formula  space group  method  electron DOS mass mde [m0]
CsLi2AlO3  C2/m  ML-r²SCAN  0.5